Output of a DFT surrogate for known or invented materials (not calculations).

1. In0.625Al0.375As0.375P0.625/Si0.15625Ge0.84375 heterojunction on GaSb(001): ML-HSE06 + spin-orbit coupling (remark: this method failed a lab check) conduction-band edge of Si0.15625Ge0.84375 above that of In0.625Al0.375As0.375P0.625 -0.51 eV
2. Al0.0625Ga0.9375As/AlAs0.75P0.25 heterojunction on GaAs(110): ML-HSE06 + spin-orbit coupling (remark: this method failed a lab check) conduction-band edge of AlAs0.75P0.25 above that of Al0.0625Ga0.9375As -0.02 eV
3. Hg0.3125Zn0.6875Se/InAs heterojunction on InAs(001): ML-HSE06 + spin-orbit coupling (remark: this method failed a lab check) conduction-band edge of InAs above that of Hg0.3125Zn0.6875Se -0.23 eV
4. Al0.5625Ga0.4375As0.9375Sb0.0625/AlAs heterojunction on GaAs(001): ML-HSE06 + spin-orbit coupling (remark: this method failed a lab check) conduction-band edge of AlAs above that of Al0.5625Ga0.4375As0.9375Sb0.0625 -0.23 eV
5. In0.625Al0.25Ga0.125As/AlAs0.6875Sb0.3125 heterojunction on InP(001): ML-HSE06 + spin-orbit coupling (remark: this method failed a lab check) conduction-band edge of AlAs0.6875Sb0.3125 above that of In0.625Al0.25Ga0.125As 0.58 eV
6. Zn0.5625Cd0.4375Se/MgSe heterojunction on InP(110): ML-HSE06 + spin-orbit coupling (remark: this method failed a lab check) conduction-band edge of MgSe above that of Zn0.5625Cd0.4375Se 0.94 eV
7. MgS0.875Te0.125/Si heterojunction on Si0.59375Ge0.40625(001): ML-HSE06 + spin-orbit coupling (remark: this method failed a lab check) conduction-band edge of Si above that of MgS0.875Te0.125 -0.74 eV
8. GaAs0.25Sb0.75/Cd0.375Mg0.625S0.75Se0.25 heterojunction on AlAs(001): ML-HSE06 + spin-orbit coupling (remark: this method failed a lab check) conduction-band edge of Cd0.375Mg0.625S0.75Se0.25 above that of GaAs0.25Sb0.75 -0.17 eV
9. Si0.40625Ge0.59375/ZnSe on GaAs0.25P0.75(110): ML-HSE06 + spin-orbit coupling (remark: this method failed a lab check) conduction-band edge of ZnSe above that of Si0.40625Ge0.59375 0.21 eV
10. Al0.875Ga0.125N/In0.3125Al0.25Ga0.4375N on GaN(0001): ML-HSE06 + spin-orbit coupling (remark: this method failed a lab check) conduction-band edge of In0.3125Al0.25Ga0.4375N above that of Al0.875Ga0.125N -1.58 eV
11. In0.0625Ga0.9375Sb/In0.6875Ga0.3125P0.3125Sb0.6875 heterojunction on InSb(001): ML-HSE06 + spin-orbit coupling (remark: this method failed a lab check) conduction-band edge of In0.6875Ga0.3125P0.3125Sb0.6875 above that of In0.0625Ga0.9375Sb -0.14 eV
12. InP0.5625Sb0.4375/AlAs0.3125Sb0.6875 heterojunction on In0.5Al0.5As(001): ML-HSE06 + spin-orbit coupling (remark: this method failed a lab check) conduction-band edge of AlAs0.3125Sb0.6875 above that of InP0.5625Sb0.4375 0.56 eV
13. Hg0.625Zn0.375S/GaP heterojunction on InP(001): ML-HSE06 + spin-orbit coupling (remark: this method failed a lab check) conduction-band edge of GaP above that of Hg0.625Zn0.375S 0.71 eV
14. GaAs0.375Sb0.625/In0.25Ga0.75Sb heterojunction on GaSb(110): ML-HSE06 + spin-orbit coupling (remark: this method failed a lab check) conduction-band edge of In0.25Ga0.75Sb above that of GaAs0.375Sb0.625 0.47 eV
15. Al0.8125Ga0.1875As0.5625P0.4375/GaAs0.9375P0.0625 heterojunction on GaAs(001): ML-HSE06 + spin-orbit coupling (remark: this method failed a lab check) conduction-band edge of GaAs0.9375P0.0625 above that of Al0.8125Ga0.1875As0.5625P0.4375 0.05 eV
16. GaAs0.125P0.875/MgSe0.9375Te0.0625 heterojunction on GaSb(110): ML-HSE06 + spin-orbit coupling (remark: this method failed a lab check) conduction-band edge of MgSe0.9375Te0.0625 above that of GaAs0.125P0.875 1.01 eV
17. Si0.40625Ge0.59375/In0.625Ga0.375P on Si0.875Ge0.125(001): ML-HSE06 + spin-orbit coupling (remark: this method failed a lab check) conduction-band edge of In0.625Ga0.375P above that of Si0.40625Ge0.59375 0.09 eV
18. In0.3125Ga0.6875As/GaP heterojunction on GaAs(110): ML-HSE06 + spin-orbit coupling (remark: this method failed a lab check) conduction-band edge of GaP above that of In0.3125Ga0.6875As 0.36 eV
19. AlAs0.5625P0.4375/GaAs0.9375P0.0625 heterojunction on GaAs(110): ML-HSE06 + spin-orbit coupling (remark: this method failed a lab check) conduction-band edge of GaAs0.9375P0.0625 above that of AlAs0.5625P0.4375 0.06 eV
20. Ge0.96875Sn0.03125/Si0.65625Ge0.34375 heterojunction on Ge(001): ML-HSE06 + spin-orbit coupling (remark: this method failed a lab check) conduction-band edge of Si0.65625Ge0.34375 above that of Ge0.96875Sn0.03125 -0.46 eV
21. GaSb/Zn0.3125Cd0.125Mg0.5625S0.375Se0.625 heterojunction on InAs(001): ML-HSE06 + spin-orbit coupling (remark: this method failed a lab check) conduction-band edge of Zn0.3125Cd0.125Mg0.5625S0.375Se0.625 above that of GaSb -0.04 eV
22. CdS0.375Se0.625/Al0.4375Ga0.5625Sb heterojunction on GaP(001): ML-HSE06 + spin-orbit coupling (remark: this method failed a lab check) conduction-band edge of Al0.4375Ga0.5625Sb above that of CdS0.375Se0.625 0.49 eV
23. Al0.8125Ga0.1875As/AlAs0.4375Sb0.5625 heterojunction on GaAs(001): ML-HSE06 + spin-orbit coupling (remark: this method failed a lab check) conduction-band edge of AlAs0.4375Sb0.5625 above that of Al0.8125Ga0.1875As -0.18 eV
24. Al0.875Ga0.125As/Al0.6875Ga0.3125As0.375P0.625 heterojunction on GaAs(001): ML-HSE06 + spin-orbit coupling (remark: this method failed a lab check) conduction-band edge of Al0.6875Ga0.3125As0.375P0.625 above that of Al0.875Ga0.125As -0.20 eV